crystal; space group; system; functional; remark; result
SO3; P21/c; (21-3) surface; ML-r²SCAN+U; -; ionization potential 9.78 eV
amorphous Ni60Si40 (at.%); -; -; ML-r²SCAN; "a learned potential made the glass; the modulus is about 15% above a fully relaxed glass's"; Young's modulus 147 GPa
RaMg(CO3)2; R-3m; -; ML-r²SCAN; -; hole mass 2.22 m_e
SrCaCuAu; Amm2; -; ML-r²SCAN; -; shear modulus 19.0 GPa
ML MoSe2/CoSi2(110); -; -; ML-r²SCAN+rVV10 with HSE06 band edges; this method failed a lab check; electron barrier 0.68 eV
a-SiO2/a-HfO2 (oxide layer: 75% Ho + 25% Pr); -; -; ML-r²SCAN; "a learned potential made the glass; this method failed a lab check; the HfO2 is largely crystalline"; threshold shift -0.417 V
Ru; P63/mmc; silicon dissolved at low concentration; ML-r²SCAN; -; heat of solution from its element -0.48 eV
BaGeF6(10-10) [R-3m] on top of LiBr(110) [Fm-3m]; -; -; ML-r²SCAN+rVV10; this method failed a lab check; work of separation 0.38 J/m²
Sb(0001) [R-3m]/AlSb(111)A [F-43m] interface, lattice match 2; -; -; ML-r²SCAN+rVV10 with HSE06 band edges; this method failed a lab check; electron barrier 1.04 eV
Ba2EuTeS2BrO11; P-1; -; ML-r²SCAN and HSE06; -; electronic permittivity 3.18
Ti(0001) [P63/mmc] on top of YB6(111) [Pm-3m]; -; -; ML-r²SCAN+rVV10; this method failed a lab check; work of separation 4.21 J/m²
Ge(110) [Fd-3m]/InGaSb2(112) [P-4m2] [zincblende (110)] junction; -; -; ML-r²SCAN+rVV10 with HSE06 band edges; -; valence offset (film less substrate) 0.18 eV
Rb2MoSb2O9; P-1; -; ML-HSE; -; electronic permittivity 3.26
Te2O5; Pmmn; -; ML-r²SCAN+U+rVV10; without LO-TO splitting; highest zone-center phonon frequency 842 cm⁻¹
AgCuBr2; P-4m2; -; ML-r²SCAN; -; predicted band gap 0.76 eV
Ca2Pd2Pt3; C2/m; -; ML-r²SCAN; -; shear modulus 45.6 GPa
CuSe2O5; C2/c; neutral Cu vacancy, under copper-rich conditions; ML-r²SCAN+rVV10; -; formation energy 2.99 eV
Ni6ZnAl; Fm-3m; -; ML-r²SCAN; -; bulk modulus 197 GPa
TiVGa2Cu2Ge2; Pmmm; -; ML-r²SCAN; -; formation energy -0.25 eV per atom
Na3ZrP3O9Cl; P1; -; ML-r²SCAN+U; -; predicted band gap 2.09 eV
LaHo3Se6; P21/m; -; ML-r²SCAN; -; mean lattice thermal conductivity with one isotope of each element at 300 K by the Boltzmann equation in r2SCAN 2.31 W/(m K)
Ca(111) [Fm-3m]/CaSc2O4(001) [Pnma] interface; -; -; ML-r²SCAN+rVV10 with HSE06 band edges; this method failed a lab check; electron barrier 0.64 eV
WSe2; P63/mmc; Nb on the W site, under the most favorable growth conditions for the defect; ML-r²SCAN+rVV10 with HSE06 band edges; further charges may be stable; formation energy with Fermi level in mid gap -0.42 eV
In3ScO6; R-3; neutral In vacancy, under indium-rich conditions; ML-r²SCAN; -; formation energy 8.88 eV
amorphous (Al2O3)0.399(MgO)0.42(SiO2)0.182; -; -; ML-r²SCAN; a learned potential made the glass; predicted gap with tail states 3.96 eV
NaPF6; R-3; -; ML-r²SCAN; -; electronic permittivity by r2SCAN 1.86
KSrSb; P4/nmm; temp. 300 K; ML-r²SCAN+rVV10; -; isotopically pure lattice thermal conductivity 1.32 W/(m K)
Ta3VS6; P6322; Ta and V on each other's sites, charge: 0; ML-r²SCAN; -; energy to exchange two nearby atoms 1.63 eV
interface of In0.25Ga0.75As0.125Sb0.875 with In0.5Al0.5As0.75P0.25, coherently strained to (001)-oriented GaP; -; -; ML-HSE06 + spin-orbit coupling; this method failed a lab check; electron barrier from the first layer into the second 0.16 eV
amorphous Y12Co7S81; -; -; ML-r²SCAN; "a learned potential made the glass; the modulus is about 15% above a fully relaxed glass's"; Young's modulus 22.8 GPa
Ru(0001) [P63/mmc]/CaMg2N2(0001) [P-3m1] interface; -; -; ML-r²SCAN+rVV10 with HSE06 band edges; this method failed a lab check; electron barrier 2.42 eV
Ag2GeO3; P212121; (100) surface; ML-r²SCAN; -; surface energy 0.73 J/m²